Estimated by a model fitted to DFT

Crystal; Method; Remark; Result
tetragonal RuIn3(001) with a rhombohedral B(01-12) overlayer; ML-estimated r²SCAN+rVV10; -; ideal work of separation (W_sep) 2.81 J/m^2
P6/mmm NbB2(10-11) on P63/mmc Ti2InN(0001); ML-estimated r²SCAN+rVV10; -; ideal work of separation (W_sep) 4.49 J/m^2
TiO2(110) (P42/mnm) with an orthorhombic Zr2Se(100) overlayer; ML-estimated r²SCAN+rVV10; this method failed a lab check: work of separation; ideal work of separation (W_sep) 1.21 J/m^2
rhombohedral RbTmO2(0001) with a trigonal CaI2(0001) overlayer; ML-estimated r²SCAN+rVV10; -; ideal work of separation (W_sep) 0.16 J/m^2
P21/m Nb2Se3(10-1) on P63mc CdSe(11-20); ML-estimated r²SCAN+rVV10; this method failed a lab check: work of separation; ideal work of separation (W_sep) 0.35 J/m^2
P21/c MoO2(100) on F-43m AlAs(110); ML-estimated r²SCAN+rVV10; this method failed a lab check: work of separation; ideal work of separation (W_sep) 1.21 J/m^2
Cu3Au(111)/TaN-terminated Ta2N(10−11) (ε-Fe2N structure) stack; ML-estimated r²SCAN+rVV10; this method has passed no lab check, and failed one on pairs that react; separation work 2.5 J/m^2
Ni(001)/Ca-terminated CaSnO3(010) (orthorhombic perovskite structure) stack; ML-estimated r²SCAN+rVV10; this method failed a lab check: a work of adhesion's change between two substrates; separation work 1.37 J/m^2
cubic ZrOS(110) with a monoclinic Pb2O3(10-1) overlayer; ML-estimated r²SCAN+rVV10; -; ideal work of separation (W_sep) 1.3 J/m^2
cubic FeRh(110) with a cubic Cu3Au(100) overlayer; ML-estimated r²SCAN+rVV10; -; ideal work of separation (W_sep) 3.55 J/m^2
R-3m PtTe(0001) on Pm-3m BaSnO3(100); ML-estimated r²SCAN+rVV10; this method failed a lab check: work of separation; ideal work of separation (W_sep) 0.55 J/m^2
tetragonal Ba4As2O(001) with a hexagonal NbB2(11-20) overlayer; ML-estimated r²SCAN+rVV10; this method failed a lab check: work of separation; ideal work of separation (W_sep) 1.66 J/m^2
orthorhombic Na2S5(110) with a fcc Pd(100) overlayer; ML-estimated r²SCAN+rVV10; this method failed a lab check: work of separation; ideal work of separation (W_sep) 1.87 J/m^2
cubic CdSe(110) with a rhombohedral GeTe(11-20) overlayer; ML-estimated r²SCAN+rVV10; -; ideal work of separation (W_sep) 0.66 J/m^2
cubic SrTiO3(100) with a cubic ZrIr3(110) overlayer; ML-estimated r²SCAN+rVV10; this method failed a lab check: work of separation; ideal work of separation (W_sep) 2.21 J/m^2
rhombohedral Ba2NF(0001) with an AlB2-type ThNi2(10-11) overlayer; ML-estimated r²SCAN+rVV10; this method failed a lab check: work of separation; ideal work of separation (W_sep) 1.13 J/m^2